## MgHg2Cd2Se5 [I-4m2], Be in an interstitial position
an ML model of the study of a defect (r2SCAN+rVV10, against HSE06's band edges) results
remark: further charges may be stable
defect's formation energy in mid-gap, under the growth that favours it: 0.8 eV

## LiBO2 [I-42d], Zn on the B site, in the growth limit that most favours this defect
ML-r2SCAN with HSE06 band edges results
remark: further charges may be stable
formation energy with Fermi level in mid gap: 0.3 eV

## CdBe2S3 [Fdd2], Be self-interstitial, in the growth limit that most favours this defect
ML-r2SCAN with HSE06 band edges results
remark: further charges may be stable
formation energy with Fermi level in mid gap: 2.5 eV

## Na3Ta3GeS10 [R32], S vacancy, in the growth that favours it most
ML-r2SCAN+rVV10 with HSE06 band edges results
remark: further charges may be stable
formation energy with Fermi level in mid gap: 1.6 eV

## KY3F10 [Fm-3m], interstitial H, in the growth that favours it most
ML-r2SCAN with HSE06 band edges results
remark: further charges may be stable
formation energy with Fermi level in mid gap: 1.2 eV

## ThOSe [P4/nmm], W on the Th site, in the growth limit that most favours this defect
ML-r2SCAN with HSE06 band edges results
remark: further charges may be stable
formation energy with Fermi level in mid gap: 3.6 eV

## Cs2ZnGeBiP [Pca21], Ni in an interstitial position, in the growth limit that most favours this defect
ML-r2SCAN with HSE06 band edges results
remark: further charges may be stable
formation energy with Fermi level in mid gap: 1.7 eV

## TbCuO2 [R-3m], Sb on Tb's site, in the growth that favours it most
ML-r2SCAN with HSE06 band edges results
remark: further charges may be stable
formation energy with Fermi level in mid gap: 1.4 eV